Values estimated by a neural network for materials that may not exist (not first-principles results):

1. Ge5O4 [C2/m], O_Ge + Ge_O antisite pair, charge: 0: ML-r²SCAN energy to exchange two nearby atoms 3.74 eV